Surrogate-model predictions for possibly hypothetical materials:

We ran ML-r²SCAN+rVV10 and r²SCAN on Sc2GeSe4 [Fd-3m] and found that its hole–LO-phonon Fröhlich coupling α_h is 0.52.

When CsLaPbO₄ [P4/nmm] is calculated with ML-r2SCAN meta-GGA, the hole–LO-phonon Fröhlich coupling α_h is 5.6.

When SrCaF4 [Cmc21] is calculated with ML-r2SCAN meta-GGA, the hole–LO-phonon Fröhlich coupling α_h is 20.4.

When Au₃TaTeSe₂S [Cm] is calculated with ML-r2SCAN meta-GGA, the hole–LO-phonon Fröhlich coupling α_h is 0.194.

We ran ML-r2SCAN meta-GGA on La(HF)(BF₄)₂F [P2₁/m] and found that its hole–LO-phonon Fröhlich coupling α_h is 17.9.

When La2GdSbO7 [Imma] is calculated with ML-r2SCAN meta-GGA, the hole–LO-phonon Fröhlich coupling α_h is 3.8.

We ran ML-r2SCAN meta-GGA on HfNb₄WO₁₁ [P1̄] and found that its hole–LO-phonon Fröhlich coupling α_h is 1.73.

When Ca₄Ge₂Te [I4̄2d] is calculated with ML-r²SCAN+rVV10 and r²SCAN, the hole–LO-phonon Fröhlich coupling α_h is 0.79.

We ran ML-r2SCAN meta-GGA on Cd₃Hg₃Te₂Se₄ [P2₁/c] and found that its hole–LO-phonon Fröhlich coupling α_h is 1.10.

When Ba₃Ti₂O₇ [Imm2] is calculated with ML-r2SCAN meta-GGA, the hole–LO-phonon Fröhlich coupling α_h is 3.9.

We ran ML-r2SCAN meta-GGA on CsY(BH4)4 [C2221] and found that its hole–LO-phonon Fröhlich coupling α_h is 11.5.

When RaCa3S4 [P63/mmc] is calculated with ML-r²SCAN+rVV10 and r²SCAN, the hole–LO-phonon Fröhlich coupling α_h is 2.00.

We ran ML-r²SCAN+rVV10 and r²SCAN on InGeSe [R-3m] and found that its hole–LO-phonon Fröhlich coupling α_h is 0.266.

We ran ML-r2SCAN meta-GGA on Sr₂H₃F [P3̄m1] and found that its hole–LO-phonon Fröhlich coupling α_h is 1.85.

We ran ML-r2SCAN meta-GGA on HgMo₂O₇ [Imma] and found that its hole–LO-phonon Fröhlich coupling α_h is 4.3.

We ran ML-r2SCAN meta-GGA on La₂Sn₂O₇ pyrochlore and found that its hole–LO-phonon Fröhlich coupling α_h is 3.6.